Estimated by a model fitted to DFT

When Fddd TiSi2(010) on I4/mcm Mo5Ge3(110) is calculated with surrogate r²SCAN+rVV10, the work of separation W_sep is 3.47 J/m².
When body-centered cubic Nb (111) on rhombohedral KTbS2 (0001) is calculated with surrogate r²SCAN+rVV10 (remark: this method failed a lab check: work of separation), the work of separation W_sep is 0.57 J/m².
When hexagonal WS2 (0001) on orthorhombic SnWO4 (010) is calculated with surrogate r²SCAN+rVV10, the work of separation W_sep is 0.19 J/m².
We ran surrogate r²SCAN+rVV10 on monoclinic Pd5B2 (201) on cubic SrCl2 (111) (remark: this method failed a lab check: work of separation) and found that its work of separation W_sep is 0.63 J/m².
We ran surrogate r²SCAN+rVV10 on orthorhombic ScGe (111) on body-centered cubic Mo (100) and found that its work of separation W_sep is 3.5 J/m².
When cubic NiAl (110) on orthorhombic Mo2C (010) is calculated with surrogate r²SCAN+rVV10, the work of separation W_sep is 3.76 J/m².
When monoclinic NbTe2 (20-1) on monoclinic PbTi3O7 (001) is calculated with surrogate r²SCAN+rVV10 (remark: this method failed a lab check: work of separation), the work of separation W_sep is 0.45 J/m².
When tetragonal MgF2 (110) on tetragonal HgCdTe2 (100) [zincblende (110)] is calculated with surrogate r²SCAN+rVV10, the work of separation W_sep is 0.52 J/m².
We ran surrogate r²SCAN+rVV10 on I4/mmm In(101) on Cccm SrGa2Te4(010) (remark: this method failed a lab check: work of separation) and found that its work of separation W_sep is 0.44 J/m².
We ran surrogate r²SCAN+rVV10 on cubic PdCu3 (100) on monoclinic Hf2Te (001) and found that its work of separation W_sep is 2.14 J/m².
When Pm-3m LaCd(110) on Pm-3n Nb3Sn(110) is calculated with surrogate r²SCAN+rVV10, the work of separation W_sep is 2.88 J/m².
When cubic BaSnO3 (110) on cubic Li2AgSb (110) is calculated with surrogate r²SCAN+rVV10, the work of separation W_sep is 1.35 J/m².
When P42/mnm RuO2(100) on Fm-3m CaF2(110) is calculated with surrogate r²SCAN+rVV10 (remark: this method failed a lab check: work of separation), the work of separation W_sep is 0.73 J/m².
We ran surrogate r²SCAN+rVV10 on P-62m Pt2Ge(11-21) on R-3m Bi2Te2Se(0001) (remark: this method failed a lab check: work of separation) and found that its work of separation W_sep is 0.81 J/m².
When face-centered cubic Pt (111) on orthorhombic LiC (101) is calculated with surrogate r²SCAN+rVV10 (remark: this method failed a lab check: work of separation), the work of separation W_sep is 1.85 J/m².
When orthorhombic ScAlN2 (010) [wurtzite (10-10)] on SiO2 (001) [I-42d] is calculated with surrogate r²SCAN+rVV10, the work of separation W_sep is 2.99 J/m².
When Sc (0001) in contact with ZrO2 (001) (baddeleyite structure) is calculated with surrogate r²SCAN+rVV10 (remark: this method failed a lab check: a work of adhesion's change between two substrates), the work of separation W_sep is 2.68 J/m².
We ran surrogate r²SCAN+rVV10 on Pu2C3-type Y2C3 (110) on monoclinic Pt5Se4 (001) and found that its work of separation W_sep is 2.33 J/m².
When rhombohedral NiS (11-20) on spinel ZnCr2O4 (100) is calculated with surrogate r²SCAN+rVV10 (remark: this method failed a lab check: work of separation), the work of separation W_sep is 1.31 J/m².
When TiSi2 (010) [Cmcm] on tetragonal PtS (110) is calculated with surrogate r²SCAN+rVV10 (remark: this method failed a lab check: work of separation), the work of separation W_sep is 2.9 J/m².
We ran surrogate r²SCAN+rVV10 on body-centered cubic Mo (110) on rhombohedral AgScO2 (11-20) (remark: this method failed a lab check: work of separation) and found that its work of separation W_sep is 2.24 J/m².
We ran surrogate r²SCAN+rVV10 on tetragonal Zn3P2 (001) on cubic SrO (100) and found that its work of separation W_sep is 0.78 J/m².
We ran surrogate r²SCAN+rVV10 on Pmn21 Cu2CdSiS4(010) on P-3m1 SnS2(0001) and found that its work of separation W_sep is 0.3 J/m².
When hexagonal Mg (0001) on tetragonal CuAlSe2 (101) is calculated with surrogate r²SCAN+rVV10 (remark: this method failed a lab check: work of separation), the work of separation W_sep is 0.78 J/m².
When Fm-3m TaN(100) on Cmc21 Rb2Se3(010) is calculated with surrogate r²SCAN+rVV10 (remark: this method failed a lab check: work of separation), the work of separation W_sep is 0.81 J/m².
We ran surrogate r²SCAN+rVV10 on tetragonal CuAl2 (110) on cubic NbC (100) and found that its work of separation W_sep is 1.69 J/m².
When hexagonal Nb3Te4 (10-10) on tetragonal Nb5Te4 (110) is calculated with surrogate r²SCAN+rVV10, the work of separation W_sep is 0.81 J/m².
When body-centered cubic V (110) on cubic ZrRh3 (111) is calculated with surrogate r²SCAN+rVV10, the work of separation W_sep is 5.72 J/m².
We ran surrogate r²SCAN+rVV10 on trigonal MgI2 (01-11) on cubic KMgF3 (100) and found that its work of separation W_sep is 0.37 J/m².
When RuAl (110) in contact with GeO2 (110) (rutile structure) is calculated with surrogate r²SCAN+rVV10 (remark: this method failed a lab check: a work of adhesion's change between two substrates), the work of separation W_sep is 1.65 J/m².
We ran surrogate r²SCAN+rVV10 on B2 YbIn (111) on hexagonal Tc (0001) and found that its work of separation W_sep is 2.86 J/m².
When tetragonal Mo2B (211) on tetragonal NbPd3 (112) is calculated with surrogate r²SCAN+rVV10, the work of separation W_sep is 4.26 J/m².